ML-HSE06, on the structure from r2SCAN+U predicts that K2Mn3O7 (space group No. 2) has an electronic permittivity of 4.3.
ML-HSE06, on the structure from r2SCAN+rVV10 predicts that CaAlON (space group No. 156) has an electronic permittivity in HSE06 of 3.8.
ML-r²SCAN predicts that RbSi(P2O7)F (space group No. 4) has an electronic permittivity of 2.3.
ML-HSE06 gives KNaTe (space group No. 62) an electronic permittivity of 4.0.
ML-HSE06 gives Mg2Te3O8 (space group No. 15) an electronic permittivity of 3.6.
ML-r2SCAN+U+rVV10 and HSE06 gives CrSnF7 (space group Cmme) an electronic permittivity of 2.3.
ML-r²SCAN predicts that Li8Mg3CdSi4Se12S4 (space group No. 2) has an electronic permittivity by r2SCAN of 4.5.
ML-r²SCAN gives RbNaBaTe2 (space group I-4m2) an electronic permittivity by r2SCAN of 4.4.
ML-HSE06 gives Sr2ScGa2BiB4O14 (space group C2/c) an electronic permittivity of 3.4.
ML-r²SCAN gives CuGaTeSe (space group No. 9) an electronic permittivity of 11.
ML-HSE06 predicts that Mg3Te2S (space group No. 9) has an electronic permittivity of 4.7.
ML-r²SCAN predicts that AgMg7Ge8O8N8 (space group No. 8) has an electronic permittivity by r2SCAN of 4.8.
ML-r²SCAN gives AgBiSe2 (space group P-3m1) an electronic permittivity by r2SCAN of 19.
ML-HSE06 gives BaLa2O4 (space group No. 227) an electronic permittivity of 3.5.
ML-HSE06 gives NiW4S8 (space group No. 186) an electronic permittivity of 12.
ML-r²SCAN gives Sb2Mg3 (space group Pnma) an electronic permittivity by r2SCAN of 11.
ML-HSE06 predicts that Ba6La4TiZn2W4O28 (space group No. 2) has an electronic permittivity of 4.3.
ML-r²SCAN predicts that MgMnScO4 (space group No. 8) has an electronic permittivity by r2SCAN of 4.5.
ML-HSE06 predicts that LiMg2NiO4 (space group No. 64) has an electronic permittivity of 4.3.
ML-r²SCAN gives Ba3Sr3Ag4S8 (space group C2) an electronic permittivity by r2SCAN of 5.5.
ML-r²SCAN predicts that Hg2OBr (space group No. 15) has an electronic permittivity by r2SCAN of 6.0.
ML-r²SCAN gives MgTa2S4 (space group Pnnm) an electronic permittivity of 12.
ML-r²SCAN gives Cd2SeS (space group I-42d) an electronic permittivity by r2SCAN of 6.0.
ML-HSE06 gives Li3Se4 (space group P-1) an electronic permittivity of 6.9.
ML-HSE06 predicts that Cu3TcCl5F8 (space group No. 5) has an electronic permittivity of 3.2.
ML-r2SCAN+U and HSE06 gives Ni3CoNb2O9 (space group No. 15) an electronic permittivity of 4.9.
ML-HSE06, on the structure from r2SCAN gives CeVO4Cl (space group No. 12) an electronic permittivity of 4.7.
ML-HSE06 predicts that MnF2 (space group P42/mnm) has an electronic permittivity of 2.3.
ML-HSE06 gives SrNiF4 (space group No. 36) an electronic permittivity of 2.3.
ML-r2SCANh predicts that Sr3La2O6 (space group No. 139) has an electronic permittivity of 3.5.
ML-r²SCAN predicts that LiSrZrSbO6 (space group F-43m) has an electronic permittivity by r2SCAN of 3.9.
ML-r²SCAN gives CaGeTe2 (space group P4/mmm) an electronic permittivity by r2SCAN of 21.